Estimates for ideal, clean interfaces

Ag(001) on MoSi2(101) (molybdenum disilicide structure)
functional: ML-estimated r2SCAN+rVV10
remark: this method has passed no lab check, and failed one on pairs that react
work of separation: 2.37 J/m²

Pb(111) on a TiO$_{2}$(001) (anatase structure) substrate
functional: ML-estimated r2SCAN+rVV10
remark: this method failed a lab check: a work of adhesion's change between two substrates
work of separation: 0.54 J/m²

cubic LuRh$_{2}$(111) grown on fcc Ac(111)
functional: ML-estimated r2SCAN+rVV10
work of separation: 3.5 J/m²

cubic CoSi(110) grown on tetragonal CdSnAs$_{2}$(110)
functional: ML-estimated r2SCAN+rVV10
remark: this method failed a lab check: work of separation
work of separation: 1.4 J/m²

cubic Na$_{2}$S(111) grown on rhombohedral In$_{6}$WO$_{12}$(0001)
functional: ML-estimated r2SCAN+rVV10
work of separation: 0.52 J/m²

Fm-3m Pt(100) on I4/mmm TiH2(112)
functional: ML-estimated r2SCAN+rVV10
work of separation: 3.83 J/m²

fcc Pd(110) grown on CaCu5-type YCo$_{5}$(10$\bar{1}$0)
functional: ML-estimated r2SCAN+rVV10
work of separation: 3.98 J/m²

cubic ZrRh$_{3}$(100) grown on monoclinic ZrSe$_{3}$(001)
functional: ML-estimated r2SCAN+rVV10
remark: this method failed a lab check: work of separation
work of separation: 2.15 J/m²